Ca2SrN2 (100) in Pbcn, orthorhombic was studied in ML-r2SCAN meta-GGA, where its surface formation energy equals 0.8 J/m2.
Within ML-r2SCAN meta-GGA, amorphous Ni23Zn12P65 (remark: a learned potential made the glass; the modulus is about 15% above a fully relaxed glass's) is found to have an elastic modulus (E) of 82 GPa.
P-43m Cu3TaS4(100) on P-4m2 AlGaAs2(001) [zincblende (100)] was studied in ML-r2SCAN+rVV10 with HSE06 band edges, where its valence band discontinuity ΔEv (positive if higher in Cu3TaS4) equals -1.5 eV.
Within ML-r2SCAN meta-GGA, amorphous (Bi2O3)0.724(WO3)0.276 (remark: a learned potential made the glass) is found to have a DC dielectric constant of 26.
ordered CdTe0.25Se0.75 in C2/m, monoclinic (temperature: 300) was studied in ML-r2SCAN+rVV10, where its isotopically pure average lattice thermal conductivity at 300 K (r2SCAN, BTE) equals 1.5 W/(m·K).
Fe2Y2Ge2C in C2/m, monoclinic was studied in ML-r2SCAN meta-GGA, where its B0 equals 103 GPa.
Within ML-r2SCAN with HSE06 band edges, a Mg dopant on a Sc site (MgSc) in Sc3AgP2Se2 in P-4m2, tetragonal (remark: further charges may be stable) is found to have a (1-/0) acceptor level above the valence band of 0.0 eV.
amorphous Ga27Ge12Se61 was studied in ML-r2SCAN meta-GGA (remark: a learned potential made the glass), where its DC dielectric constant equals 11.
Within ML-r2SCAN meta-GGA, silver dissolved at low concentration in Au is found to have a solution enthalpy referenced to the pure solute element of -0.2 eV.
Within ML-r2SCAN+rVV10, ScGeO3 (100) in Pnma, orthorhombic is found to have an ionisation energy of 6.1 eV.
amorphous (TeO2)0.78(SrO)0.22 was studied in ML-r2SCAN+rVV10 (remark: a learned potential made the glass), where its elastic modulus (E) equals 40 GPa.
SrGe2Nb2O8 in Pnma, orthorhombic was studied in ML-r2SCAN meta-GGA, where its mh* equals 3.0 m_e.
Within ML-r2SCAN+rVV10, Mg8Mn3Zn4S15 in P-6 (at 300 K) is found to have a lattice thermal conductivity κl in the absence of isotopic disorder of 10 W/(m·K).
In(101) on ScB2(10−11) (aluminium diboride structure) was studied in ML-r2SCAN+rVV10 (remark: this method failed a lab check), where its work of interfacial separation per unit area equals 1.8 J/m2.
A missing H atom (VH) in C36H42Cr in C2, monoclinic was studied in ML-r2SCAN with HSE06 band edges (remark: further charges may be stable), where its (1-/0) acceptor level above the valence band equals 3.1 eV.
Al2ZnAgMg in I4mm, tetragonal was studied in ML-r2SCAN meta-GGA, where its estimated bandgap equals 0.0 eV.
Within ML-r2SCAN meta-GGA, the (10-11) surface of C3Cu3Si2 in R32 is found to have a surface formation energy of 1.4 J/m2.
Within ML-r2SCAN meta-GGA, BaH2 in Pnma is found to have a high-frequency relative permittivity of 4.0.
Rb2S(111) [Fm-3m] deposited on RhF3(0001) [R-3c] was studied in ML-r2SCAN+rVV10 (remark: this method failed a lab check), where its interface separation energy equals 2.0 J/m2.
ZnTc2In3 in P-3m1, trigonal was studied in ML-r2SCAN meta-GGA, where its electron-phonon resistivity at 300 K equals 48 uOhm cm.
Ti2Zr2ZnCa3O12 in P4_2/n, tetragonal was studied in ML-r2SCAN meta-GGA, where its electron effective mass m* equals 1.1 m_e.
the β-Al0.25Ga1.75O3–β-Al0.5In0.5GaO3 heterointerface (substrate: β-Al0.5Ga1.5O3(010)) was studied in an ML model of a dielectric-dependent hybrid + SOC (remark: this method failed a lab check), where its valence band discontinuity ΔEv (positive if higher in β-Al0.25Ga1.75O3) equals -0.2 eV.
Within ML-r2SCAN+rVV10 with HSE06 band edges, a RbSmSe2(10-14) [R-3m]/ScNbO4(010) [P2/c] junction (remark: 4f levels left out) is found to have a valence band discontinuity ΔEv (positive if higher in RbSmSe2) of 2.9 eV.
Within ML-HSE06 hybrid DFT, Sn2Mg3O7 (110) in Cmc2_1, orthorhombic (from the bulk band edges) is found to have an ionisation energy of 8.2 eV.
Within ML-r2SCAN meta-GGA, Bi2Hf9LaSeO7 in P-1, triclinic is found to have a heat of formation of -2.2 eV per atom.
Pt3In on Ga2AsSb(001) was studied in ML-r2SCAN with HSE06 band edges (remark: this method failed a lab check), where its n-type Schottky barrier equals 0.2 eV.
Within ML-r2SCAN meta-GGA, PtRhSr2 (011) in Amm2, orthorhombic is found to have a WF of 2.5 eV.
AlPdF7 in P2_1/c, monoclinic was studied in ML-r2SCAN+rVV10, where its shear modulus of elasticity equals 35 GPa.
a Cu2CdGeTe4(110) [I-42m]/BiSe2(100) [C2/m] junction was studied in ML-r2SCAN+rVV10 with HSE06 band edges, where its valence band discontinuity ΔEv (positive if higher in Cu2CdGeTe4) equals 0.4 eV.
the BiGaO3–Ba0.5Sr0.5Zr0.75Sn0.25O3 heterointerface (substrate: LaGaO3(001)) was studied in an ML model of a dielectric-dependent hybrid + SOC (remark: this method failed a lab check), where its conduction band discontinuity ΔEc (positive if higher in Ba0.5Sr0.5Zr0.75Sn0.25O3) equals 1.5 eV.
Ir4Ba5Sb4Br2F4 (301) in I4/mmm, tetragonal was studied in ML-r2SCAN+rVV10, where its surface formation energy equals 0.8 J/m2.
Zr2SnO6 in P21/c was studied in ML-r2SCAN+U, where its high-frequency relative permittivity equals 4.5.